compound & symmetry & system & functional & remark & result \\
\hline
CuSrAuGaSe4 & I-4 & (102) surface & ML-r2SCAN+rVV10 & - & E_surf 0.49 J/m² \\
YScO3/SrZrO3 grown on NaTa0.25Nb0.75O3(001) & - & - & an ML model of a dielectric-dependent hybrid + spin-orbit coupling & this method failed a lab check & CBO (SrZrO3 relative to YScO3) -1.46 eV \\
Ga2CeO4F & P-1, #2 & - & ML-r2SCAN+U and HSE06 & - & total (electronic + ionic) dielectric constant 15.1 \\
CuPtY2 & Fm-3m, #225 & - & ML-r2SCAN & - & formation energy per atom -0.77 eV per atom \\
AlP(110)/Sn interface & - & - & ML-r2SCAN with HSE06 band edges & this method failed a lab check & n-SBH 0.77 eV \\
Mo3Ni2O11 & P-1, #2 & - & ML-r2SCAN & - & total (electronic + ionic) dielectric constant 12.0 \\
Bi2O5 & C2/c & - & ML-r2SCAN & - & average linear thermal expansion coefficient at 300 K 6.2 ppm/K \\
Zn2V2O7(021)/CaS(100) heterojunction & - & - & ML-r2SCAN+rVV10 with HSE06 band edges & - & VBO (Zn2V2O7 relative to CaS) -2.33 eV \\
PdRhFeV & P4mm, #99 & - & ML-r2SCAN & - & Drude plasma frequency 4.29 eV \\
ErCeLi3Cs2Se6 & P-1, #2 & - & ML-r2SCAN0 & - & formation energy per atom -1.81 eV per atom \\
Ag2HgSiS4 & Pmn21 & - & ML-r2SCAN & - & Tr(κL)/3 of the isotopically pure material at 300 K (BTE, r2SCAN functional) 0.43 W m-1 K-1 \\
MoReOs6 & P-6m2 & - & ML-r2SCAN & - & incompressibility 367 GPa \\